Q: What does ML-DFT (r2SCAN) give for the ZnO (10-10)/Y3Ge5 interface?
A: The specific interfacial energy is -2.72 J m-2.